Surrogate-model predictions (not simulated directly):

Crystal  Space group  Method  Result
In4CrN5  I-4  ML-r2SCAN meta-GGA  FM stabilisation energy against the most favourable competing order 5 meV per magnetic atom
CuGaF6  Fm-3m  ML-r2SCAN meta-GGA  B/G 2.02
VTi3O6  Pc  ML-r2SCAN meta-GGA  elastic modulus c44 92.2 GPa
AuIrGaAl3  Pmma  ML-r2SCAN meta-GGA  average interband ε₂ between 800 and 2500 nm 27.5
Mn4NbZr  F-43m  ML-r2SCAN meta-GGA  650 nm reflectance 57.7 %
Au3CsSe2  P-3m1  ML-r²SCAN+rVV10  vibrational Helmholtz energy A_vib at 50 K 14.8 meV/atom
Sn3Be5Hf2O15  R-3  ML-PBE0, of the electrons alone, at long wavelengths  refraction index 1.88
Au12Cu2Al6Sr3  R3m  ML-r2SCAN meta-GGA  E-modulus 78 GPa